lithium orthoniobate (0 1 0) in Pmn2_1, from the bulk band edges
functional: ML-r2SCAN
EA: 1.13 eV

Te14Ru6W3S7 in Cmmm
functional: ML-r²SCAN+rVV10
maximum local magnetic moment: 0.328 μB

SiH2CCl2O2 in Pnma
functional: ML-r²SCAN shifted to the HSE06 gap + spin-orbit coupling
estimated absorption onset relative to the band gap: 0.220 eV

Hg5TeSe4 in P3m1
functional: ML-r2SCAN
solar-weighted absorptance of an optically thick sample: 69.0 %

Pnma PtSi(101) on P21/c HfO2(10-1)
functional: ML-r²SCAN+rVV10 with HSE06 band edges
remark: this method failed a lab check
barrier height ΦBp: 3.58 eV

Zn4Ag7NaTe4S4 in P3m1
functional: ML-r2SCAN
volumetric mass density: 5.82 g/cm³

Sn2MgCa2Li2Te6 in R3m, Cu_i
functional: ML-r²SCAN+rVV10, against HSE06's band edges
min(ET − EV, EC − ET) for the deepest defect level: 0.263 eV

ZrTiAs2Hg2 in Imm2
functional: ML-r2SCAN
Debye temperature (ΘD): 203 K

RbMnC3O3 in P2_1/c
functional: ML-r2SCAN
speed of longitudinal sound waves: 3.46 km s⁻¹

nickel aluminate in Imma
functional: ML-r²SCAN+U
μ0M: 0.001 T

P-3m1 SrMg2N2(10-11) on P63/mmc Zr(0001)
functional: ML-r²SCAN+rVV10
shortest distance across the interface: 2.15 Å

Mn3CdO7 in Fmmm, at 300 K
functional: ML-r²SCAN+U
four-phonon scattering as a percentage of all scattering of heat-carrying phonons: 6.1